According to ML-DFT (r2SCAN), SrAgGe (space group Imm2) has an imaginary part of the dielectric constant due to interband transitions at 1.25 eV of 8.
At the ML-r2SCAN+rVV10 level, Tb8CoSe7S (space group P-6m2) shows an imaginary part of the dielectric constant due to interband transitions at 1.25 eV of 14.
At the ML-DFT (r2SCAN) level, Au$_2$IrSn$_2$ (space group C2/m) shows an imaginary part of the dielectric constant due to interband transitions at 1.25 eV of 28.
At the ML-r2SCAN+rVV10 level, AuSnBi (space group F-43m) shows an imaginary part of the dielectric constant due to interband transitions at 1.25 eV of 51.
According to ML-DFT (r2SCAN), Y$_8$Bi$_3$Se$_5$ (space group R-3m) has an imaginary part of the dielectric constant due to interband transitions at 1.25 eV of 7.
At the ML-DFT (r2SCAN) level, ZrPdCr$_4$ (space group Cm) shows an imaginary part of the dielectric constant due to interband transitions at 1.25 eV of 35.
According to ML-DFT (r2SCAN), La$_6$Ir$_2$C (space group Cmce) has an imaginary part of the dielectric constant due to interband transitions at 1.25 eV of 27.
According to ML-DFT (r2SCAN), Sr$_2$Cu$_3$InMg$_4$ (space group P-4m2) has an imaginary part of the dielectric constant due to interband transitions at 1.25 eV of 23.
At the ML-DFT (r2SCAN) level, Co$_2$C (dicobalt carbide) (space group Pnnm) shows an imaginary part of the dielectric constant due to interband transitions at 1.25 eV of 32.
According to ML-DFT (r2SCAN), Lu$_8$CAs$_3$Se$_3$ (space group P3m1) has an imaginary part of the dielectric constant due to interband transitions at 1.25 eV of 8.
At the ML-DFT (r2SCAN) level, CoRuP (space group F-43m) shows an imaginary part of the dielectric constant due to interband transitions at 1.25 eV of 23.
According to ML-DFT (r2SCAN), Ca$_2$IrIn$_3$ (space group P6$_3$/mmc) has an imaginary part of the dielectric constant due to interband transitions at 1.25 eV of 21.
According to ML-DFT (r2SCAN), CaLaAgAl (space group F-43m) has an imaginary part of the dielectric constant due to interband transitions at 1.25 eV of 17.
At the ML-r2SCAN+rVV10 level, K$_4$Ca$_2$In$_2$NO (space group Cm) shows an imaginary part of the dielectric constant due to interband transitions at 1.25 eV of 6.
According to ML-DFT (r2SCAN), KSc$_3$Zn$_4$CrSe$_9$ (space group P4/mmm) has an imaginary part of the dielectric constant due to interband transitions at 1.25 eV of 1.3.
At the ML-r2SCAN+rVV10 level, Y$_7$Th$_3$Te$_3$As$_7$ (space group Cmmm) shows an imaginary part of the dielectric constant due to interband transitions at 1.25 eV of 6.
According to ML-DFT (r2SCAN), SmP2GaGe (space group Imm2) has an imaginary part of the dielectric constant due to interband transitions at 1.25 eV of 13.
At the ML-DFT (r2SCAN) level, Ca$_3$LaAg$_4$Sb$_8$Pd$_4$ (space group Pmma) shows an imaginary part of the dielectric constant due to interband transitions at 1.25 eV of 19.
According to ML-DFT (r2SCAN), Mg$_4$Ag$_2$Zn$_3$ (space group P-3m1) has an imaginary part of the dielectric constant due to interband transitions at 1.25 eV of 37.
At the ML-DFT (r2SCAN) level, CaPdP (space group F-43m) shows an imaginary part of the dielectric constant due to interband transitions at 1.25 eV of 2.7.
At the ML-DFT (r2SCAN) level, Mg9Al3Zn12In6Mo2 (space group P2/m) shows an imaginary part of the dielectric constant due to interband transitions at 1.25 eV of 49.
At the ML-DFT (r2SCAN) level, AlVGaIr (space group P2/m) shows an imaginary part of the dielectric constant due to interband transitions at 1.25 eV of 23.
According to ML-DFT (r2SCAN), I$_6$MgIn$_5$ (space group Immm) has an imaginary part of the dielectric constant due to interband transitions at 1.25 eV of 4.1.
At the ML-DFT (r2SCAN) level, LaRh$_4$Cu (space group P-6m2) shows an imaginary part of the dielectric constant due to interband transitions at 1.25 eV of 47.